## amorphous Si80Sr12Ba8 oxynitride with 15% N
ML-r2SCAN+rVV10 results
remark: a learned potential made the glass
density: 3.02 g/cm³

## orthorhombic BaLuCo₄O₇(1 0 1) in Pna2₁
ML-r2SCAN+rVV10 results
surface energy: 1.20 J/m²

## monoclinic Pb₂Y₃SbTe₈ in C2/m, Pb-on-Sb antisite (Pb_Sb)
ML-r2SCAN+rVV10 with HSE06 band edges results
remark: further charges may be stable
transition level above valence band (0/-1): 0.03 eV

## Sr3InSe4Cl in P-1
ML-r2SCAN+rVV10 results
remark: without LO-TO splitting
highest zone-center phonon frequency: 248 cm⁻¹